formula; functional; remark; E_form [eV per atom]
Ga0.88Sn0.12O1.56 glass; ML-r²SCAN+rVV10; a learned potential made the glass; -2.0
B20Ni18P62 glass; ML-r²SCAN; a learned potential made the glass; -0.1
amorphous Nb73Ta27 oxynitride with 22% N; ML-r²SCAN+rVV10; a learned potential made the glass; -2.5
As11Ge7Sb50Se32 glass; ML-r²SCAN+rVV10; a learned potential made the glass; 0.0
Si0.83Na0.13Zn0.04O1.765 glass; ML-r²SCAN+rVV10; a learned potential made the glass; -2.9
Ti0.63Bi0.24Ta0.13O1.945 glass; ML-r²SCAN+rVV10; a learned potential made the glass; -2.9
Ti0.43Ge0.41Ta0.16O2.08 glass; ML-r²SCAN+rVV10; a learned potential made the glass; -2.6
amorphous P at 3.639 g/cm³; ML-r²SCAN+rVV10; a learned potential made the glass; 0.3
Ge3In13S15Te69 glass; ML-r²SCAN+rVV10; a learned potential made the glass; -0.1
Al57Mg22Si14Ta7 glass; ML-r²SCAN; a learned potential made the glass; 0.0
Zr0.61La0.27Hf0.12O1.865 glass; ML-r²SCAN+rVV10; a learned potential made the glass; -3.7
amorphous Si72Al28 oxynitride with 13% N; ML-r²SCAN+rVV10; a learned potential made the glass; -2.7
Si–C–N–H glass (51 at.% Si, 21 at.% C, 13 at.% N and 15 at.% H, 2.253 g/cm3); ML-r²SCAN+rVV10; a learned potential made the glass; -0.1
amorphous C97Si3 at 2.289 g/cm³; ML-r²SCAN+rVV10; a learned potential made the glass; 0.6
AlTaInOxNy glass (Al:Ta:In = 38:37:25, O:N = 88:12); ML-r²SCAN+rVV10; a learned potential made the glass; -2.6
amorphous W42Si45N13 at 2.835 g/cm³; ML-r²SCAN+rVV10; a learned potential made the glass; 0.2
amorphous Zr65Y35; ML-r²SCAN; a learned potential made the glass; 0.2
Co37Si3W60 glass; ML-r²SCAN; a learned potential made the glass; 0.3
W0.55Al0.21K0.16Zn0.08O2.125 glass; ML-r²SCAN+rVV10; a learned potential made the glass; -2.4
amorphous Ti70Ta19Lu11 oxide; ML-r²SCAN+rVV10; a learned potential made the glass; -3.3
B7Si77Zr16 glass; ML-r²SCAN; a learned potential made the glass; 0.1
Si0.64Al0.15Mg0.14Sr0.07O1.715 glass; ML-r²SCAN+rVV10; a learned potential made the glass; -3.0
As20S75Te5 glass; ML-r²SCAN+rVV10; a learned potential made the glass; 0.0
amorphous C69H31 at 2.308 g/cm³; ML-r²SCAN+rVV10; a learned potential made the glass; 0.3
Pd56Ti44 glass; ML-r²SCAN; a learned potential made the glass; -0.4
Ta0.7Hf0.24In0.06O2.32 glass; ML-r²SCAN+rVV10; a learned potential made the glass; -3.1
Ti0.61La0.22Nb0.17O1.975 glass; ML-r²SCAN+rVV10; a learned potential made the glass; -3.4
Ta0.87La0.13O2.37 glass; ML-r²SCAN+rVV10; a learned potential made the glass; -3.1
amorphous Sb34Se40S26; ML-r²SCAN+rVV10; a learned potential made the glass; -0.1
a-HfO2-Al2O3-La2O3-Ta2O5 (molar ratio 70.1:15.6:11:3.2); ML-r²SCAN+rVV10; a learned potential made the glass; -3.6
amorphous C92H8 at 2.745 g/cm³; ML-r²SCAN+rVV10; a learned potential made the glass; 0.6
Zr0.53Hf0.22Y0.2Ba0.05O1.85 glass; ML-r²SCAN+rVV10; a learned potential made the glass; -3.7